| compound | symmetry | method | bulk elastic modulus [GPa] |
|---|---|---|---|
| CaLaPtGe$_2$ | C2/m | ML-r2SCAN | 74 |
| Ba$_2$Ag$_3$Al$_4$Ge | P-4m2 | ML-r2SCAN | 56 |
| Hf$_2$Zr$_3$Cu$_4$ | C2/m | ML-r2SCAN | 121 |
| Al$_2$VCu$_6$ | P6/mmm | ML-r2SCAN | 141 |
| RhAs | Pnma | ML-r²SCAN+rVV10 | 176 |
| MgNb$_2$Mn$_9$ | C2/m | ML-r2SCAN | 78 |
| Mo$_2$ReC$_3$ | Cm | ML-r2SCAN | 356 |
| La3CrS6 | Pnnm | ML-r²SCAN+rVV10 | 83 |